(Ta₂O₅)₀.₆₉(Y₂O₃)₀.₃₁ glass | ML-r2SCAN+rVV10 (remark: a learned potential made the glass) | formation energy -3.29 eV/atom
(Al₂O₃)₀.₄₆₇(La₂O₃)₀.₂(HfO₂)₀.₃₃₃ glass | ML-r2SCAN+rVV10 (remark: a learned potential made the glass) | formation energy -3.49 eV/atom
amorphous Zr79Ta21 oxide | ML-r2SCAN+rVV10 (remark: a learned potential made the glass) | formation energy -3.53 eV/atom
(La₂O₃)₀.₆₃(Al₂O₃)₀.₃₇ glass | ML-r2SCAN+rVV10 (remark: a learned potential made the glass) | formation energy -3.56 eV/atom
Ge₂₃Sb₂₁Se₅₆ glass (at.%) | ML-r2SCAN+rVV10 (remark: a learned potential made the glass) | formation energy -0.15 eV/atom
Si₀.₈₇Zr₀.₁₃O₀.₈₉₈N₀.₇₃₅ glass | ML-r2SCAN+rVV10 (remark: a learned potential made the glass) | formation energy -2.09 eV/atom
(ZnO)₀.₆₄₂(P₂O₅)₀.₂₃₅(SnO₂)₀.₁₂₃ glass | ML-r2SCAN+rVV10 (remark: a learned potential made the glass) | formation energy -2.09 eV/atom
amorphous Zn69Mo19Ge12 oxide | ML-r2SCAN+rVV10 (remark: a learned potential made the glass) | formation energy -1.82 eV/atom
amorphous Ca38Si36Zr20Mo6 oxide | ML-r2SCAN+rVV10 (remark: a learned potential made the glass) | formation energy -3.25 eV/atom
(ZrO₂)₀.₈₀₂(Y₂O₃)₀.₁₅(Nb₂O₅)₀.₀₄₈ glass | ML-r2SCAN+rVV10 (remark: a learned potential made the glass) | formation energy -3.66 eV/atom
Ge₁₉Te₇₁S₁₀ glass (at.%) | ML-r2SCAN+rVV10 (remark: a learned potential made the glass) | formation energy 0.04 eV/atom
amorphous Ti97Sr3 oxide | ML-r2SCAN+rVV10 (remark: a learned potential made the glass) | formation energy -3.30 eV/atom
(SiO₂)₀.₇₈(Y₂O₃)₀.₁₇₁(B₂O₃)₀.₀₄₉ glass | ML-r2SCAN+rVV10 (remark: a learned potential made the glass) | formation energy -3.18 eV/atom
Zr₄₂Ge₃₇Te₂₁ glass (at.%) | ML-r2SCAN+rVV10 (remark: a learned potential made the glass) | formation energy -0.55 eV/atom
amorphous Ni81Mg19 oxynitride with 68% N | ML-r2SCAN+rVV10 (remark: a learned potential made the glass) | formation energy -0.38 eV/atom
amorphous C49Hf51 at 1.731 g/cm³ | ML-r2SCAN+rVV10 (remark: a learned potential made the glass) | formation energy -0.59 eV/atom
(Y₂O₃)₀.₅₇₅(SiO₂)₀.₄₂₅ glass | ML-r2SCAN+rVV10 (remark: a learned potential made the glass) | formation energy -3.64 eV/atom
Fe₆₀Ti₁₃B₂₇ glass (at.%) | ML-DFT (r2SCAN) (remark: a learned potential made the glass) | formation energy -0.09 eV/atom
Nb₂₃Ga₆Te₇₁ glass (at.%) | ML-r2SCAN+rVV10 (remark: a learned potential made the glass) | formation energy -0.22 eV/atom
amorphous Fe44Co19Nb22W15 | ML-DFT (r2SCAN) (remark: a learned potential made the glass) | formation energy 0.20 eV/atom
amorphous Si13Te45Se42 | ML-r2SCAN+rVV10 (remark: a learned potential made the glass) | formation energy -0.08 eV/atom
amorphous W39B45Ta16 | ML-DFT (r2SCAN) (remark: a learned potential made the glass) | formation energy -0.09 eV/atom
Al₀.₅₂Hf₀.₂₅Si₀.₂₃O₀.₆₉₆N₀.₆₉₆ glass | ML-r2SCAN+rVV10 (remark: a learned potential made the glass) | formation energy -2.28 eV/atom
(ZrO₂)₀.₅₆₅(HfO₂)₀.₃₀₅(Y₂O₃)₀.₁₃ glass | ML-r2SCAN+rVV10 (remark: a learned potential made the glass) | formation energy -3.74 eV/atom
amorphous In32Sn30Hf24Al14 oxide | ML-r2SCAN+rVV10 (remark: a learned potential made the glass) | formation energy -2.45 eV/atom
(In₂O₃)₀.₃₇(ZnO)₀.₂₁₉(SnO₂)₀.₂₀₅(WO₃)₀.₂₀₅ glass | ML-r2SCAN+rVV10 (remark: a learned potential made the glass) | formation energy -1.85 eV/atom
Sn₁₃Si₆S₈₁ glass (at.%) | ML-r2SCAN+rVV10 (remark: a learned potential made the glass) | formation energy -0.19 eV/atom
(Ta₂O₅)₀.₄₁₇(TiO₂)₀.₄₈₅(Bi₂O₃)₀.₀₉₈ glass | ML-r2SCAN+rVV10 (remark: a learned potential made the glass) | formation energy -2.95 eV/atom
Si₆₅C₃₅ glass (1.719 g/cc) | ML-r2SCAN+rVV10 (remark: a learned potential made the glass) | formation energy 0.42 eV/atom
Ni₆₄Hf₃₆ glass (at.%) | ML-DFT (r2SCAN) (remark: a learned potential made the glass) | formation energy -0.37 eV/atom
amorphous Ge13Si25Se45Te17 | ML-r2SCAN+rVV10 (remark: a learned potential made the glass) | formation energy -0.23 eV/atom
P₁₆C₃₃O₅H₄₆ glass (at.%, 2.309 g/cc) | ML-r2SCAN+rVV10 (remark: a learned potential made the glass) | formation energy -0.08 eV/atom